These calculated values have been blurred a little, so none is exact.

According to approximate HSE06 hybrid DFT, the partition energy E$_{part}$ (in In$_{0.25}$Ga$_{0.75}$N − in GaN) for substitutional Be on the Ga or In site at the In$_{0.25}$Ga$_{0.75}$N/GaN(0001) heterointerface (2.85×10¹⁴ atoms/cm²) equals about -0.3 eV.
Property: binding energy (energy released on pairing) for ($\mathrm{Sc_{Al}}$-$\mathrm{H_{i}}$)$^{1+}$ from $\mathrm{Sc_{Al}}^{0}$ + $\mathrm{H_{i}}^{1+}$; system: substitutional Sc on the Al site paired with a H interstitial in wurtzite aluminium nitride; approximate PBE0 value: about 0.85 eV.
When Fm-3m PbS(100) on P63/mmc InGaO3(11-20) is treated with approximate r²SCAN+rVV10 with HSE06 band edges, the VBM of PbS relative to InGaO$_{3}$ is about 2.63 eV.
For a C interstitial paired with an O interstitial in diamond cubic elemental silicon (Fd$\bar{3}$m), the ε(1+/0) − E$_{v}$ at the approximate r2SCAN meta-GGA level of theory is 0.15 eV.
We report the approximate r2SCAN meta-GGA interfacial segregation energy relative to bulk In$_{0.5}$Al$_{0.5}$P for substitutional Sb on the P site at the In$_{0.5}$Al$_{0.5}$P/In$_{0.5}$Ga$_{0.5}$P(001) interface (1.55×10¹⁴ atoms/cm²) as -0.21 eV.
The short answer is that the approximate r²SCAN with HSE06 band edges Schottky barrier to the valence band for Lu5Si3 on GaN(000-1) (remark: this method failed its lab check) is 2.86 eV.
The entry for substitutional Mg on the Ti site paired with a vacancy on the O sublattice in rutile (titanium(IV) oxide) (remark: sensitive to the host's soft mode) records the approximate HSE06 hybrid DFT binding energy (energy released on pairing) for neutral defects as about 5.77 eV.
Evaluating the CBM of Sb$_{2}$Te$_{2}$Se relative to MoS$_{2}$ for Sb2Te2Se on MoS2 with approximate r²SCAN+rVV10 with HSE06 band edges gives -0.51 eV.
The minimum segregation energy obtained with approximate r2SCAN meta-GGA for C dissolved in Al at 850 K is -0.73 eV.
With the approximate r2SCAN meta-GGA functional, the mean segregation energy ΔE$_{seg}$ per point defect for a Σ11(113) grain boundary in Cu with O for its roomy atom, in a 4-fold cell works out to -0.3 eV.
Using approximate r2SCAN meta-GGA, we find that the E$_{m}$ in the (0 0 1) plane for Mn migration by the vacancy mechanism in Ti (P63/mmc, hcp, on Ti's site, paired with a vacancy of Ti) is about 0.86 eV.
The approximate HSE06 hybrid DFT result for the binding energy (energy released on pairing) for neutral defects of substitutional C on the O site paired with substitutional C on the O site in c-diindium trioxide (remark: a level of C_O–C_O may be missing) is 4.85 eV.
In this work, the binding energy (energy released on pairing) for ($\mathrm{C_{N}}$-$\mathrm{Zn_{Al}}$)$^{2-}$ from $\mathrm{C_{N}}^{1-}$ + $\mathrm{Zn_{Al}}^{1-}$ for substitutional C on the N site paired with substitutional Zn on the Al site in wurtzite aluminium nitride at the approximate HSE06 hybrid DFT level is about -0.39 eV.
In the approximate r2SCAN meta-GGA description of the interface of GaP on Si(001), the CBM of GaP relative to Si is 0.3 eV.
The short answer is that the approximate r²SCAN (Ansatz, unrelaxed) segregation energy ΔE$_{seg}$ vs. bulk for the B-on-Si defect in atomic layer 5 (site 4, next to 4 Si atoms) of the Si/amorphous Ti$_{0.50}$Si$_{0.50}$ junction, sample 1 is about -0.43 eV.
With approximate r2SCAN meta-GGA, the E$_{m}$ along [0 0 1] for $\mathrm{Cr_{i}}$ migration in Si$_{3}$N$_{4}$ (trisilicon tetranitride) (P6$_{3}$/m, β-phase, q = +1, unpaired electrons: 5) is about 0.15 eV.
As for $\mathrm{Br_{i}}$ migration in SiC (carborundum) (F$\bar{4}$3m, 3C, q = -1) (remark: The final single points moved r2SCAN's barrier by -0.14 eV, so it depends on the k-points, or on which electronic state a run finds), the energy barrier for three-dimensional migration with approximate r2SCAN meta-GGA comes out at 1.03 eV.
Approximate r2SCAN meta-GGA interfacial segregation energy relative to bulk In$_{0.5}$Al$_{0.5}$As for an interfacial Ge impurity occupying the Al, Ga or In site in the In$_{0.5}$Al$_{0.5}$As-on-In$_{0.5}$Ga$_{0.5}$As(001) heterostructure (0.72×10¹⁴ atoms/cm²): about -0.13 eV.
